Compound  Space group  Theory  Resistivity times mean free path along best axis [×10⁻¹⁶ Ω m²]
Gd2Al16Fe47Ag6  Cm  ML-DFT (r2SCAN)  15.4
FeRhSi4Y2  Amm2  ML-DFT (r2SCAN)  17.2
AuCo4Sc2Zn  P4/mmm  ML-DFT (r2SCAN)  17.0
TiNiPt3  Pnnm  ML-DFT (r2SCAN)  15.6